ML estimates for materials that may not exist (not first-principles results):

ML-r2SCAN predicts that the (100) surface of Y2ZrBeSi5 (Amm2) has a surface energy per unit area of 1.3 J/m^2. ML-r2SCAN gives MgSr2Na4Si3As6N (#7) a directionally averaged lattice thermal conductivity κ_l at room temperature for a monoisotopic composition (Peierls–Boltzmann equation, r2SCAN) of 0.9 W/(m·K). ML-r²SCAN+rVV10 predicts that the Imm2 Cu2GeTe3(010)/Fm-3m NaCl(110) interface (remark: this method failed a lab check) has an interface separation energy of 0.2 J/m^2. ML-r²SCAN+rVV10 with HSE06 band edges predicts that the W(110)/monolayer PbI2 junction (remark: this method failed a lab check) has an n-type Schottky barrier of 1.1 eV. an ML model of a dielectric-dependent hybrid + SOC predicts that SrSn0.75Ge0.25O3/KNbO3, coherently strained to (001)-oriented YLuO3 (remark: this method failed a lab check) has a VBO (first layer relative to the second layer) of -0.5 eV. ML-r2SCAN gives LaCaLiF6 (#2) an estimated bandgap energy of 7.4 eV. ML-r²SCAN with HSE06 band edges predicts that O on P's site in RuP4 (P-1) (in the growth that favours it most) (remark: further charges may be stable) has an E_form (E_F at midgap) of 2.3 eV. ML-r2SCAN gives Al3Cu (#221) an electron-phonon resistivity at 300 K of 4.4 μΩ·cm. ML-r2SCAN gives La2SiO4(CN2) (P-1) a clamped-ion permittivity ε_∞ computed with the r2SCAN functional of 3.8. ML-HSE06 + SOC gives HgCdS (Hg content 87.5%)/AlAs, coherently strained to (001)-oriented GaAs (remark: this method failed a lab check) a VBO (first layer relative to the second layer) of 0.0 eV. ML-r²SCAN, quasi-harmonic to first order gives Pt3Fe6In2La6 (#139) a mean linear thermal expansion coefficient at room temperature from r2SCAN of 12 ppm/K. ML-r2SCAN gives Ag6Ni12Sc2La5 (#71) a formation energy of -0.2 eV atom⁻¹. ML-r²SCAN+rVV10 predicts that the Fm-3m RbI(100)/R-3c InF3(01-12) interface (remark: this method failed a lab check) has an interface separation energy of 0.5 J/m^2. ML-r²SCAN+rVV10 with HSE06 band edges predicts that the Ru(10-10)/monolayer GaSe junction (remark: this method failed a lab check) has an n-type Schottky barrier of 1.0 eV. ML-r²SCAN+rVV10 with HSE06 band edges gives the Pm-3m SrTiO3(110)/I4/mmm Li2CN2(100) interface a VBO (film relative to the substrate) of -1.0 eV. ML-r2SCAN gives a single titanium impurity atom in fcc Ga a solution energy relative to the elemental solute of -1.1 eV. ML-r2SCAN gives NbTiN3 (#148) a B_0 of 256 GPa. ML-r²SCAN+rVV10 with HSE06 band edges gives a Si_As center in Ba2GeAs2 (#14) (Δμ at the growth limit of lowest defect ΔH_f) (remark: further charges may be stable) an E_form (E_F at midgap) of 1.4 eV. ML-r2SCAN predicts that Ni2PdGe2 (C2/m) has a Drude plasma frequency of 4.7 eV. ML-r²SCAN+rVV10 predicts that YBiSe3 (#194) (remark: without LO-TO splitting) has a highest-frequency Γ mode without LO–TO splitting of 219 cm⁻¹. ML-r²SCAN+rVV10 with HSE06 band edges gives TiN(001)/SrMoO4(001) an n-type Schottky barrier of 0.4 eV. ML-r²SCAN+rVV10 with HSE06 band edges gives P63/mmc Co(10-10) on Fm-3m HfO2(111), fit 2 (remark: this method failed a lab check) an n-type Schottky barrier of 1.9 eV. ML-r2SCAN gives Ag3Sb on an In2AsP(001) substrate an interfacial energy per unit area (γ_int) of 0.5 J/m^2. ML-r²SCAN with HSE06 band edges gives a Bi_Te center in MoCa3Te3 (#63) (Δμ at the growth limit of lowest defect ΔH_f) (remark: further charges may be stable) an E_form (E_F at midgap) of 0.8 eV. ML-r2SCAN gives a V_Gd (q = 0) center in ScGd3O6 (#148) (Gd-rich chemical potentials) a formation energy of 13.5 eV. ML-r2SCAN gives Y2BAsO6 (#62) a low-frequency dielectric constant of 11. ML-r²SCAN+U gives VTaS5 (#14) a high-frequency dielectric constant ε_∞ of 10. ML-r2SCAN predicts that Y2O3–TiO2–SiO2 glass (40.8 mol% Y2O3, 39.4 mol% TiO2, 19.7 mol% SiO2) (remark: a learned potential made the glass) has an estimated band gap (tail states included) of 3.5 eV. ML-r²SCAN with HSE06's shift predicts that amorphous Nb23Se33Te44 (remark: a learned potential made the glass; this method failed a lab check) has an estimated Tauc band gap of 1.1 eV. ML-r2SCAN predicts that CdZn3Mg4Se8 (P-42m) has a B_0 of 55 GPa. ML-HSE06 gives YScSe3 (Ama2) a high-frequency dielectric constant ε_∞ of 6.8. ML-r²SCAN+rVV10 gives Zr2KSb3 (#164) an estimated bandgap energy of 0.0 eV.